Crystal; Symmetry; Case; Theory; Remark; Result
ScFeMoC₂; P6₃/mmc; (101̄0)-oriented surface; ML-DFT (PBEsol); -; vacuum work function 3.8 eV
junction between BaSnO₃ and Ba₀.₅Sr₀.₅ZrO₃ (substrate: LSAT(001)); -; -; an ML model of a dielectric-dependent hybrid+SOC; this method failed a lab check; conduction band offset Ec(Ba₀.₅Sr₀.₅ZrO₃) − Ec(BaSnO₃) 2.0 eV
C10H9BrO5; P-1; C vacancy, in the growth that favours it most; ML-r²SCAN with HSE06 band edges; further charges may be stable; ΔHf (EF = E_VBM + Eg/2) 0.4 eV
junction between β-AlScO₃ and β-Al₀.₂₅In₀.₂₅Ga₁.₅O₃ (substrate: β-AlIn₀.₂₅Ga₀.₇₅O₃(2̄01)); -; -; an ML model of a dielectric-dependent hybrid+SOC; this method failed a lab check; conduction band offset Ec(β-Al₀.₂₅In₀.₂₅Ga₁.₅O₃) − Ec(β-AlScO₃) -1.5 eV
K (110)/BaWO₄ (001) interface; -; -; ML-r²SCAN+rVV10 with HSE06 band edges; -; Ec − EF at the interface 0.6 eV
V₅C₂; C2/c; (1 1 0)-oriented surface; ML-DFT (r2SCAN); -; E_surf 3.1 J/m^2
β-Al1.5Ga0.5O3/β-In0.25Ga1.75O3 on β-Ga2O3(010); -; -; an ML model of a dielectric-dependent hybrid+SOC; this method failed a lab check; valence band offset Ev(β-Al₁.₅Ga₀.₅O₃) − Ev(β-In₀.₂₅Ga₁.₇₅O₃) -0.1 eV
YNiZn; C2/m; -; ML-DFT (r2SCAN); -; plasma energy 4.0 eV